According to ML-DFT-r2SCAN, a neutral vacant Ga site (Va_Ga) in Ga₃Ni (P4₂/mnm) (in the gallium-rich limit) has an E_form of 0.18 eV. At the ML-DFT-r2SCAN level, a neutral C vacancy in V3CAl (P4/nmm) (C-rich) shows an E_form of 2.13 eV.